Sc₈Zn₂Al (space group C2/m, no. 12) / ML-r2SCAN / interband contribution to ε2 at 0.5 eV: 62
PdP₂ (palladium diphosphide) (space group Pnma, no. 62) / ML-r²SCAN+rVV10 / interband contribution to ε2 at 0.5 eV: 3.04